Machine-learning estimates, not calculations

ML-r2SCAN+rVV10 run on P63/mmc SrIn2P2(0001) on Fm-3m MgS(100) finished: interfacial work of separation = 0.62 J/m^2
ML-r2SCAN+rVV10 run on C2221 Y3TaO7(010) on Cmc21 K2Se3(010) finished: interfacial work of separation = 0.97 J/m^2
ML-r2SCAN+rVV10 run on film of P6₃/mmc Er (101̄0) on Pmn2₁ WTe₂ (001) finished: interfacial work of separation = 1.65 J/m^2
ML-r2SCAN+rVV10 run on Pm-3m TmMg(110) on Pnma LaCrO3(001) (remark: this method failed a lab check: work of separation) finished: interfacial work of separation = 3.02 J/m^2
ML-r2SCAN+rVV10 run on CaCO₃ (101̄4) (calcite structure)–Na (110) interface (remark: this method failed a lab check: a work of adhesion's change between two substrates) finished: interfacial work of separation = 0.44 J/m^2
ML-r2SCAN+rVV10 run on film of P6₃/mcm Y₅Ge₃ (101̄0) on Pmn2₁ WTe₂ (001) finished: interfacial work of separation = 1.47 J/m^2
ML-r2SCAN+rVV10 run on Fm-3m VN(100) on Pm-3m SrHg(100) finished: interfacial work of separation = 1.4 J/m^2
ML-r2SCAN+rVV10 run on film of Fd3̄m YIr₂ (100) on Pm3̄m YPd₃ (100) finished: interfacial work of separation = 3.44 J/m^2
ML-r2SCAN+rVV10 run on film of I4̄2d MgSiAs₂ (101) on I4₁/a SrMoO₄ (001) finished: interfacial work of separation = 0.64 J/m^2
ML-r2SCAN+rVV10 run on film of P6₃/mmc ScTe (101̄0) on P6̄2m CaAgP (101̄0) (remark: this method failed a lab check: work of separation) finished: interfacial work of separation = 1.29 J/m^2
ML-r2SCAN+rVV10 run on P63/mmc Ti2InN(0001) on Fm-3m LaS(100) finished: interfacial work of separation = 1.97 J/m^2
ML-r2SCAN+rVV10 run on film of Pm3̄m RuAl (100) on Fd3̄m Si (110) (remark: this method failed a lab check: work of separation) finished: interfacial work of separation = 6.19 J/m^2
ML-r2SCAN+rVV10 run on film of P3̄m1 SnS₂ (0001) on P4₂/mnm GeO₂ (100) finished: interfacial work of separation = 0.17 J/m^2
ML-r2SCAN+rVV10 run on film of Pm3̄m TmMg (110) on Pm3̄m VRh₃ (111) finished: interfacial work of separation = 3.86 J/m^2
ML-r2SCAN+rVV10 run on F-43m LiZnP(110) on I23 Bi12SiO20(110) finished: interfacial work of separation = 0.83 J/m^2
ML-r2SCAN+rVV10 run on film of P4̄2₁m BaS₃ (001) on Pm3̄m Ca₃SnO (100) finished: interfacial work of separation = 1.5 J/m^2
ML-r2SCAN+rVV10 run on film of Fm3̄m NaI (100) on I4/mmm Na₂HgO₂ (110) finished: interfacial work of separation = 0.33 J/m^2
ML-r2SCAN+rVV10 run on film of I4/mmm VNi₃ (101) on Pnnm In₄Se₃ (010) (remark: this method failed a lab check: work of separation) finished: interfacial work of separation = 1.91 J/m^2
ML-r2SCAN+rVV10 run on film of Fd3̄m ZnAl₂O₄ (100) on P4̄m2 Ga₂AsP (001) [zincblende (100)] finished: interfacial work of separation = 2.1 J/m^2
ML-r2SCAN+rVV10 run on film of Cmcm CaAg (001) on I4/mcm TiSb₂ (110) finished: interfacial work of separation = 1.58 J/m^2
ML-r2SCAN+rVV10 run on film of Pm3̄m Cu₃Au (111) on Fm3̄m BaF₂ (111) (remark: this method failed a lab check: work of separation) finished: interfacial work of separation = 0.47 J/m^2
ML-r2SCAN+rVV10 run on P213 RhSi(110) on I41md TaP(103) finished: interfacial work of separation = 2.08 J/m^2
ML-r2SCAN+rVV10 run on Fm-3m Cu(111) on I41md TaP(101) finished: interfacial work of separation = 3.07 J/m^2
ML-r2SCAN+rVV10 run on BaO-ended BaZrO₃ (001) (cubic perovskite structure)–Zn (0001) interface (remark: this method failed a lab check: a work of adhesion's change between two substrates) finished: interfacial work of separation = 0.79 J/m^2
ML-r2SCAN+rVV10 run on film of Im3̄m Ir₃Ge₇ (110) on R32 Ni₃Se₂ (101̄1) finished: interfacial work of separation = 1.59 J/m^2
ML-r2SCAN+rVV10 run on film of Ibam Ti₆Ge₅ (011) on P6₃/mcm Hf₅Ge₃ (101̄1) finished: interfacial work of separation = 3.43 J/m^2
ML-r2SCAN+rVV10 run on film of Pm3̄m PrCd (100) on P6₃/mcm Zr₅Al₃C (101̄0) finished: interfacial work of separation = 2.36 J/m^2
ML-r2SCAN+rVV10 run on film of P6̄2m Pd₂Si (0001) on P4₂/m La₂Pd₂O₅ (110) (remark: this method failed a lab check: work of separation) finished: interfacial work of separation = 1.71 J/m^2
ML-r2SCAN+rVV10 run on film of P6₃/mmc C (0001) on P3̄m1 SrMg₂Sb₂ (0001) (remark: this method failed a lab check: work of separation) finished: interfacial work of separation = 0.27 J/m^2
ML-r2SCAN+rVV10 run on P4132 Ta3Al2C(100) on Fm-3m SrS(100) (remark: this method failed a lab check: work of separation) finished: interfacial work of separation = 1.06 J/m^2
ML-r2SCAN+rVV10 run on film of P4₂/n Zr₃Si (100) on I4₁/amd TiO₂ (112) (remark: this method failed a lab check: work of separation) finished: interfacial work of separation = 2.27 J/m^2
ML-r2SCAN+rVV10 run on film of Pm3̄m CuAu₃ (111) on P6/mmm BaAg₅ (0001) finished: interfacial work of separation = 2.35 J/m^2